Rough figures, taken from calculations and perturbed at random

YF3, Cu_i, q = +2, orthorhombic, unpaired electrons: 1 by approximate HSE06 → energy barrier for diffusion (excluding formation) (along [0 1 0]) 1.34 eV
beta-Si3N4, first-neighbour pair formed by one O atom in an interstitial position and one P atom in place of a host Si atom by approximate HSE06 → binding energy (positive if they attract) (P_Si(+1) + O_i(0) → P_Si–O_i(+1)) -0.29 eV
monoclinic HfO2, Lu on Hf's site next to interstitial Cu by approximate HSE06 → binding energy (positive if they attract) (Fermi level at the host's own trapped hole's level) 0.51 eV
α-Al2O3, nearest-neighbour pair of one Zr atom in place of a host Al atom and Ge substituting for Al by approximate HSE06 → stabilization energy of the pair in Ge_Al(-1) + Zr_Al(-1) → Ge_Al–Zr_Al(-2) 1.22 eV
monoclinic ZrO2, N substituting for O adjacent to substitutional Ti on the Zr site by approximate HSE06 → E(+4/+3) − E_VBM 1.7 eV
wurtzite AlN, first-neighbour pair formed by Sc substituting for Al and interstitial H by approximate HSE06 → pair binding energy for a Fermi level at mid-gap 0.46 eV
C54 TiSi2, Au(Ti) diffusing via V(Ti) by approximate r2SCAN → migration barrier (along [0 1 1]) 4.3 eV
wurtzite ZnO (space group P63mc), Al_Zn-V_Zn complex by approximate HSE06 → binding energy (Fermi level at the conduction band's bottom) 1.18 eV
cubic diamond (C), nearest-neighbour pair of the O-on-C substitution and P substituting for C by approximate HSE06 → energy released by the reaction O_C(-1) + P_C(0) → O_C–P_C(-1) 5.27 eV
Si2N2O (space group Cmc21), copper migration by the interstitial mechanism, orthorhombic, charge 0, unpaired electrons: 1 by approximate r2SCAN → migration barrier (along [0 0 1]) 0.18 eV
Hf0.5Zr0.5O2 in hafnia's polar orthorhombic form, with Hf and Zr in alternate (001) planes, V_Hf vacancy next to an O vacancy by approximate HSE06 (remark: the host may rearrange around v_Hf–v_O(+1); the host may rearrange around v_Hf(-1); v_Hf can rearrange into a lower defect) → binding energy (positive if they attract) (v_Hf(-1) + v_O(+2) → v_Hf–v_O(+1)) 1.86 eV
silicon, Sn_Si + V_Si complex in the 0 charge state by approximate r2SCAN (remark: In r2SCAN, at the lowest form, the triplet lies only +0.04 eV from the closed shell before it relaxes, and it has a path only in the smaller cell) → activation energy for migration (in all three dimensions) 1.89 eV